Surrogate-model predictions

1. polar orthorhombic HfO2, Cu_i defect with P occupying one Hf site as its nearest neighbour: ML-estimated HSE06 binding energy (positive if they attract) (P_Hf(-1) + Cu_i(+1) → P_Hf–Cu_i(0)) 1.51 eV